Surrogate-model predictions

1. HfZrO4 (Pc), Ca on Zr's site next to F on O's site, an ordered alloy: surrogate HSE06 hybrid DFT binding energy (positive if they attract) (Fermi level at mid-gap) 0.75 eV
2. wurtzite AlN (P63mc), As on N's site next to In on Al's site: ML-HSE06 hybrid DFT binding energy (positive if they attract) (As_N(0) + In_Al(0) → As_N–In_Al(0)) -0.07 eV
3. YOF (R-3m), Sr migration by the vacancy mechanism, rhombohedral, on Y's site, paired with a vacancy of Y, charge -4: ML-predicted r2SCAN meta-GGA migration barrier 2.83 eV
4. diamond cubic Si (Fd-3m), interstitial C next to interstitial Si: ML-predicted HSE06 hybrid DFT (remark: shallow levels aren't counted) transition level below conduction band (+1/0) 0.57 eV
5. baddeleyite (ZrO2), Mo_Zr-Ta_Zr pair: estimated HSE06 hybrid DFT binding energy (positive if they attract) (between neutral defects) 0.34 eV
6. tetragonal HfSiO4 (I4_1/amd), P_Si-Se_O pair: surrogate HSE06 hybrid DFT binding energy (positive if they attract) (P_Si(-1) + Se_O(0) → P_Si–Se_O(-1)) 1.16 eV
7. low quartz (SiO2), S_O-Y_Si pair: ML-HSE06 hybrid DFT binding energy (positive if they attract) (S_O(+2) + Y_Si(+2) → S_O–Y_Si(+4)) 4.36 eV
8. monoclinic HfO2 (P2_1/c), Cu_Hf-Cu_i pair: ML-estimated HSE06 hybrid DFT binding energy (positive if they attract) (Fermi level at the conduction band's bottom) 0.32 eV